Surrogate-model predictions

Q: What does surrogate r2SCAN+rVV10 give for the rhombohedral BaTiO₃(112̄0)/monoclinic Ga₂Se₃(010) interface?
A: The work of separation is 1.1 J/m².

Task: estimate the surrogate r2SCAN+rVV10 result for the monoclinic NbAs₂(201̄)/tetragonal Fe₂B(211) interface.
Answer: work of separation 2.8 J/m²

Task: estimate the surrogate r2SCAN+rVV10 result for the hexagonal TiB₂(101̄1)/face-centered cubic Au(100) interface.
Answer: work of separation 2.9 J/m²

Task: estimate the surrogate r2SCAN+rVV10 result for the rhombohedral RbPrSe₂(0001)/rhombohedral Al₄C₃(0001) interface.
Answer: work of separation 0.2 J/m²

Task: estimate the surrogate r2SCAN+rVV10 result for Fm-3m Al(100) on Pm-3m NiAl(111).
Answer: work of separation 3.5 J/m²

Task: estimate the surrogate r2SCAN+rVV10 result for the NaCl-type TbAs(100)/cubic NiMnSb(111) interface.
Answer: work of separation 2 J/m²

Task: estimate the surrogate r2SCAN+rVV10 result for the hexagonal ZrNi₃(0001)/hexagonal ZrB₂(101̄1) interface.
Answer: work of separation 4.1 J/m²

Q: What does surrogate r2SCAN+rVV10 give for the NaCl-type TbAs(100)/cubic InP(100) interface (remark: this method failed a lab check: work of separation)?
A: The work of separation is 1.2 J/m².

Q: What does surrogate r2SCAN+rVV10 give for the cubic Fe(100)/hexagonal LaSeF(101̄0) interface (remark: this method failed a lab check: work of separation)?
A: The work of separation is 0.4 J/m².

Task: estimate the surrogate r2SCAN+rVV10 result for Fd-3m SrPd2(111) on P-3m1 MgBr2(0001) (remark: this method failed a lab check: work of separation).
Answer: work of separation 0.5 J/m²

Q: What does surrogate r2SCAN+rVV10 give for the tetragonal TiGa₃(001)/zircon-type HfSiO₄(101) interface (remark: this method failed a lab check: work of separation)?
A: The work of separation is 1.6 J/m².

Q: What does surrogate r2SCAN+rVV10 give for the B2 TmTl(110)/tetragonal MoSi₂(001) interface?
A: The work of separation is 2.6 J/m².